Formula, Method, Remark, Energy of formation ΔEf [eV per atom]
a-Ge0.44S0.26Sb0.16Se0.14, ML-r2SCAN+rVV10, a learned potential made the glass, -0.1
amorphous Si42Y27Ba25Sr6 oxynitride with 44% N, ML-r2SCAN+rVV10, a learned potential made the glass, -2.5
Fe0.52Ta0.36Al0.12 metallic glass, ML-DFT-r2SCAN, a learned potential made the glass, 0.1
amorphous Si48Mg27P25 oxide, ML-r2SCAN+rVV10, a learned potential made the glass, -2.8
amorphous gallium magnesium oxynitride (Ga0.74Mg0.26O1.048N0.215), ML-r2SCAN+rVV10, a learned potential made the glass, -1.9
amorphous Hf55Cu45 oxide, ML-r2SCAN+rVV10, a learned potential made the glass, -2.9
amorphous Sb10Te60Se30, ML-r2SCAN+rVV10, a learned potential made the glass, 0.1
a-P0.81Si0.1K0.09Ox, ML-r2SCAN+rVV10, a learned potential made the glass, -2.3
amorphous Cd78La16Li6 oxide, ML-r2SCAN+rVV10, a learned potential made the glass, -1.8
Fe0.49B0.24C0.15Zr0.12 metallic glass, ML-DFT-r2SCAN, a learned potential made the glass, 0.0
a-Ge0.32Te0.26S0.22Se0.2, ML-r2SCAN+rVV10, a learned potential made the glass, -0.1
amorphous Al61Sb39 oxide, ML-r2SCAN+rVV10, a learned potential made the glass, -2.4
a-Mg0.5Ti0.5O1.5, ML-r2SCAN+rVV10, a learned potential made the glass, -3.2
a-Ga0.55N0.45, ML-DFT-r2SCAN, a learned potential made the glass, -0.6
a-Al0.54P0.18Si0.16Zr0.12O1.82, ML-r2SCAN+rVV10, a learned potential made the glass, -3.1
a-La0.77Hf0.23Ox, ML-r2SCAN+rVV10, a learned potential made the glass, -3.7